Approximate values from a learned model for materials that may not exist:

Compound; Symmetry; System; Functional; Remark; Transition level above valence band (0/-1) [eV]
Ca₃Se₂O; P2₁/m; selenium monovacancy; ML-DD-RSH-CAM; further charges may be stable; 3.95